Output of a DFT surrogate for known or invented materials (not first-principles results):

HfS₂ monolayer supported on Sb(01-12) was studied in ML-r²SCAN+rVV10, where its unrelaxed work of separation W_sep equals 0.34 J/m2.
GeSe monolayer supported on Bi(0001) was studied in ML-r²SCAN+rVV10, where its unrelaxed work of separation W_sep equals 0.40 J/m2.
Within ML-r²SCAN+rVV10, GaSe monolayer supported on Pt₃Sn(111) is found to have an unrelaxed work of separation W_sep of 0.61 J/m2.
Within ML-r²SCAN+rVV10, monolayer SnSe on TiN(110) is found to have an unrelaxed work of separation W_sep of 3.06 J/m2.
monolayer MoSi2N4 on Rh(110) was studied in ML-r²SCAN+rVV10, where its unrelaxed work of separation W_sep equals 0.82 J/m2.
PbI₂ monolayer supported on HfTe₂ was studied in ML-r²SCAN+rVV10, where its unrelaxed work of separation W_sep equals 0.20 J/m2.
Within ML-r²SCAN+rVV10, phosphorene monolayer supported on Cr(110) is found to have an unrelaxed work of separation W_sep of 5.05 J/m2.
Within ML-r²SCAN+rVV10, HfSe₂ monolayer supported on Ir(110) is found to have an unrelaxed work of separation W_sep of 1.63 J/m2.
Within ML-r²SCAN+rVV10, monolayer h-BN on Cu3Au(111) is found to have an unrelaxed work of separation W_sep of 0.41 J/m2.
MoSe₂ monolayer supported on Pt₃Sn(111) was studied in ML-r²SCAN+rVV10, where its unrelaxed work of separation W_sep equals 0.92 J/m2.
Within ML-r²SCAN+rVV10, monolayer GeS on Ti(0001) is found to have an unrelaxed work of separation W_sep of 5.53 J/m2.
Within ML-r²SCAN+rVV10, monolayer SnO on CoSi2(111) is found to have an unrelaxed work of separation W_sep of 1.21 J/m2.
Within ML-r²SCAN+rVV10, TiS₃ monolayer supported on Cr(110) is found to have an unrelaxed work of separation W_sep of 5.47 J/m2.
SnO monolayer supported on ZrC(100) was studied in ML-r²SCAN+rVV10, where its unrelaxed work of separation W_sep equals 0.57 J/m2.
Within ML-r²SCAN+rVV10, monolayer α-In2Se3 (octahedral In down) on NiSi2(110) is found to have an unrelaxed work of separation W_sep of 0.71 J/m2.
BiOBr monolayer supported on Au(110) was studied in ML-r²SCAN+rVV10, where its unrelaxed work of separation W_sep equals 0.45 J/m2.
BiOI monolayer supported on Tl(0001) was studied in ML-r²SCAN+rVV10, where its unrelaxed work of separation W_sep equals 0.36 J/m2.
Within ML-r²SCAN+rVV10, PdSe₂ monolayer supported on ZrTe₂ is found to have an unrelaxed work of separation W_sep of 0.26 J/m2.
Within ML-r²SCAN+rVV10, monolayer MoSe2 on Ir(100) is found to have an unrelaxed work of separation W_sep of 1.51 J/m2.
monolayer PdSe2 on Cu(110) was studied in ML-r²SCAN+rVV10, where its unrelaxed work of separation W_sep equals 1.90 J/m2.
Within ML-r²SCAN+rVV10, monolayer Bi2Te3 on Ir(110) is found to have an unrelaxed work of separation W_sep of 3.15 J/m2.
Within ML-r²SCAN+rVV10, WSSe monolayer (Se side down) supported on Mo(100) is found to have an unrelaxed work of separation W_sep of 1.47 J/m2.
BiOI monolayer supported on WSi₂(110) was studied in ML-r²SCAN+rVV10, where its unrelaxed work of separation W_sep equals 0.60 J/m2.
GaTe monolayer supported on TiN(110) was studied in ML-r²SCAN+rVV10, where its unrelaxed work of separation W_sep equals 1.06 J/m2.